Approximate values: calculated results with some random noise added.

Note that the approximate r²SCAN+rVV10 with HSE06 band edges ΔE_v (TiNb3O6 relative to Pr2O3) for TiNb3O6(11-20) deposited on trigonal praseodymium(III) oxide (0001) (remark: 4f levels left out) is 2.10 eV.
For the E_c − ε(0/-1) of the F_{O}-V_{Si} complex in low quartz (SiO2), approximate HSE06 yields 4.14 eV.
Approximate HSE06+SOC puts the n-SBH change for S for Si in the film (site 7, with 7 Ti, 2 Ge and 1 Si as neighbours) at a contact of amorphous Ti0.50(Si,Ge)0.50 on Si0.5Ge0.5, wide sample 3 at 0.1 eV.
Modelling Cl_i at the Si0.5Ge0.5/Si(110) heterointerface (1.19×10¹⁴ atoms/cm²) (remark: the alloy is an ordered stand-in) with approximate HSE06, one finds that the transfer energy from bulk Si to bulk Si0.5Ge0.5 is about -0.3 eV.
The approximate r2SCAN number for the diffusion barrier in the (0 0 1) plane (upper limit) of calcium interstitial migration in θ-Al2O3 (C2/m, monoclinic, +2 charge state) is about 3.30 eV.
Here the binding energy for neutral defects (> 0 is attractive) for the P_{Si}-H_{i} complex in diamond cubic Si is given by approximate HSE06 as 1.66 eV.
At the approximate r²SCAN+rVV10 with HSE06 band edges level, the Schottky barrier to the conduction band for molybdenum disilicide (101)/gallium antimonide (110) (remark: this method failed a lab check: a barrier's change between two metals on one substrate) is about 0.37 eV.
For the N_{O}-Sn_{Hf} complex in monoclinic HfO2 (P21/c, monoclinic), the approximate r2SCAN metastable ε(0/-1) − E_v is about 0.9 eV.
The approximate HSE06+SOC data give the ΔE_c (InAs relative to Zn0.375Mg0.625S0.4375Te0.5625) for a Zn0.375Mg0.625S0.4375Te0.5625/indium arsenide heterostructure, pseudomorphic on InAs(110) (remark: this method failed a lab check: barrier for electrons) as -0.9 eV.
For the hafnium–vacancy pair moving on the germanium sublattice in rutile GeO2 (P42/mnm, tetragonal, -4 charge state), we find the approximate r2SCAN diffusion barrier in the (1 -1 0) plane (upper limit) to be 3.33 eV.
